Estimates for ideal, clean interfaces

Task: estimate the ML-r2SCAN+rVV10 result for Pm-3m Ti3InN(111) on P63/mmc MoS2(0001) (remark: this method failed a lab check: work of separation).
Answer: separation work 1.39 J/m2

Q: What does ML-r2SCAN+rVV10 give for IrO₂(100) [P4₂/mnm] on RbBr(100) [Fm3̄m] (remark: this method failed a lab check: work of separation)?
A: The separation work is 0.41 J/m2.

Q: What does ML-r2SCAN+rVV10 give for VTc(110) [Pm3̄m] on MgB₂(101̄1) [P6/mmm]?
A: The separation work is 4.29 J/m2.

Q: What does ML-r2SCAN+rVV10 give for Nb₄O₅(100) [P4₂/nmc] on Ti₃InN(110) [Pm3̄m]?
A: The separation work is 3.74 J/m2.

Q: What does ML-r2SCAN+rVV10 give for TiGa₃(112) [I4/mmm] on BiGaO₃(001) [Pcca] (remark: this method failed a lab check: work of separation)?
A: The separation work is 1.45 J/m2.

Task: estimate the ML-r2SCAN+rVV10 result for P63/mmc La(0001) on Cmc21 Ag2GeS3(010) (remark: this method failed a lab check: work of separation).
Answer: separation work 2.73 J/m2

Q: What does ML-r2SCAN+rVV10 give for Pt₅Se₄(001) [P2₁/c] on ZrW₂(110) [Fd3̄m]?
A: The separation work is 3.62 J/m2.

Q: What does ML-r2SCAN+rVV10 give for the BaO-terminated BaZrO₃(001) (cubic perovskite structure)–Sc(0001) interface (remark: this method failed a lab check: a work of adhesion's change between two substrates)?
A: The ideal work of separation (W_sep) is 1.37 J/m2.

Task: estimate the ML-r2SCAN+rVV10 result for Ti₈C₅(011̄5) [R3̄m] on NiAs(101̄1) [P6₃/mmc].
Answer: separation work 3.65 J/m2

Task: estimate the ML-r2SCAN+rVV10 result for MgCN₂(112̄0) [R3̄m] on MgSiN₂(010) [Pna2₁].
Answer: separation work 1.25 J/m2

Task: estimate the ML-r2SCAN+rVV10 result for PtSn₂(110) [Fm3̄m] on CoGa(110) [Pm3̄m].
Answer: separation work 2 J/m2

Task: estimate the ML-r2SCAN+rVV10 result for Nb₂B₃(010) [Cmcm] on MgPd(110) [Pm3̄m].
Answer: separation work 2.93 J/m2